Estimated by a model fitted to DFT

At the surrogate HSE06 level, a nitrogen atom occupying an oxygen site paired with a chlorine atom at an interstitial site in bixbyite In2O3 (space group Ia-3) shows a charge-neutral pair binding energy of 1.64 eV.

At the estimated HSE06 level, the O monovacancy adjacent to Mg at a site normally held by Sn in rutile SnO2 shows a binding energy (positive if they attract) (between neutral defects) of 5.06 eV.

At the ML-estimated HSE06 level, F on the O sublattice as a nearest neighbour of the Zn-on-Zr substitution in Hf0.5Zr0.5O2 in hafnia's polar orthorhombic form, with Hf and Zr in alternate (001) planes shows a binding energy in the neutral charge state of 4.83 eV.

At the ML-predicted HSE06 level, a single Br atom replacing N paired with Mg substituting for Ga at nearest-neighbour distance in wurtzite GaN shows a binding energy, neutral complex from neutral partners of 3.87 eV.

According to ML-estimated HSE06, the Ni-on-Zr substitution and interstitial F side by side in monoclinic ZrO2 has a binding energy (positive if they attract) (Ni_Zr(+1) + F_i(0) → Ni_Zr–F_i(+1)) of 0.84 eV.

At the ML-HSE06 level, a single Na interstitial with the Cr_i defect as its nearest neighbour in zinc-blende InP shows a binding energy of the +1 complex of 0.23 eV.

At the ML-estimated HSE06 level, a nearest-neighbor pair of lutetium in place of one hafnium atom and a potassium atom occupying a hafnium site in monoclinic HfO2 shows a binding energy (positive if they attract) (between neutral defects) of 1.02 eV.

According to ML-predicted HSE06, a complex of Cr at an interstitial site and Be at a site normally held by C at nearest-neighbour separation in diamond (C) has an association energy for Be_C(0) + Cr_i(+2) → Be_C–Cr_i(+2) of 4.22 eV.

According to ML-estimated HSE06, the Al_Ga-P_O pair in crystalline InGaZnO4, with Ga and Zn ordered in rows has a binding energy for E_F pinned at the valence band's top of 0.16 eV.

At the ML-predicted HSE06 level, a complex of a V_Si vacancy and a Na atom at an interstitial site in low quartz (SiO2) shows a binding energy for all-neutral constituents of 5.52 eV.

At the ML-HSE06 level, the Cr_i defect next to P substituting for Si in 4H-SiC shows a binding energy for E_F pinned at the valence band's top of -1.02 eV.

According to estimated HSE06, the Ga_N-Zn_Al complex in wurtzite AlN (space group P63mc) has a binding energy (positive if they attract) (Ga_N(+1) + Zn_Al(-1) → Ga_N–Zn_Al(0)) of 1.4 eV.

According to surrogate HSE06, the Lu_Ga-V_P complex in cubic GaP has a binding energy for all-neutral constituents of 0.97 eV.

At the ML-estimated HSE06 level, a nearest-neighbor pair of a Sn_Zn substitution and a Cl_Se substitution in zinc-blende ZnSe shows a binding energy associated with Cl_Se(+1) + Sn_Zn(0) → Cl_Se–Sn_Zn(+1) of 0.63 eV.

At the ML-predicted HSE06 level, a complex of the K_i defect and a single N atom replacing Ge at nearest-neighbour separation in diamond-cubic Ge shows a binding energy for all-neutral constituents of 1.39 eV.

According to ML-HSE06, a complex of the O vacancy and a Mn interstitial in cubic Y2O3 (space group Ia-3) has a neutral binding energy of 0.73 eV.

At the estimated HSE06 level, the Mg_Ga substitutional defect as a nearest neighbour of a single P atom replacing Ga in β-Ga2O3 shows a binding energy of the neutral pair of 3.41 eV.

At the ML-HSE06 level, an extra, interstitial F atom beside Mg on the Zn site in wurtzite ZnO (space group P63mc) shows an energy released by the reaction Mg_Zn(0) + F_i(+1) → Mg_Zn–F_i(+1) of 0.23 eV.

According to ML-predicted HSE06, a vacant O site and Se occupying one O site side by side in MgO (space group Fm-3m) has a binding energy when E_F lies at mid-gap of 0.51 eV.

At the ML-HSE06 level, Zr on Al's site next to interstitial Cu in α-Al2O3 shows a stabilization energy of the pair in Zr_Al(+1) + Cu_i(+3) → Zr_Al–Cu_i(+4) of -1.08 eV.

At the surrogate HSE06 level, N occupying one O site as a nearest neighbour of In occupying one Ge site in argutite (GeO2) shows a binding energy in the neutral charge state of 0.36 eV.

At the ML-predicted HSE06 level, a complex of substitutional Zn on the Ga sublattice and an extra, interstitial Cu atom in In0.5Ga0.5As, with In and Ga in alternate (001) planes (the real alloy is mostly random) shows a neutral binding energy of 1.09 eV.

At the surrogate HSE06 level, an Ag_Si substitution paired with C replacing a Si atom in diamond cubic Si (space group Fd-3m) shows a binding energy (positive if they attract) (Ag_Si(0) + C_Si(0) → Ag_Si–C_Si(0)) of 0.77 eV.

At the ML-predicted HSE06 level, a complex of Al at a Cu site and Si substituting for Cu in cuprite Cu2O shows a binding energy (positive if they attract) (Fermi level at the valence band's top) of -2.13 eV.